{"compound": "CsOs(AsO₄)₂", "space_group": "P1̄", "method": "ML-r2SCAN", "V/N [Å³ per atom]": 16.8}
{"compound": "Ba₂NaZn₃Sn₄Au₅", "space_group": "Cmc2₁", "method": "ML-r2SCAN", "V/N [Å³ per atom]": 24.2}